Crystal; Space group; Method; Magnetisation [T]
Gd3In5O12; Ia-3d; ML-BEEF-vdW; 0.002
Gd2Nb2Zn; Immm, #71; ML-r2SCAN; 1.440
Y2MnPt2; Immm, #71; ML-r2SCAN; 0.004
NiMnV4O12; C2, #5; ML-r2SCAN+U; 0.307
Zn9Ga3Fe4Bi16; P-3m1, #164; ML-r2SCAN; 0.001
Mn2Ga15Fe6; Pmn21; ML-r2SCAN; 0.012
Ag2BeIr2S6; C2/m, #12; ML-r2SCAN; 0.005
KNpNb2O8; C2/c, #15; ML-r2SCAN; 0.127
VRhCdSi; F-43m; ML-r2SCAN; 0.442
Ni7GaZn4; P-1, #2; ML-r2SCAN; 0.062
Cu10Fe6V(PO4)8; P1; ML-r2SCAN+U; 0.048
NiZr3O6; P2/m, #10; ML-r2SCAN; 0.005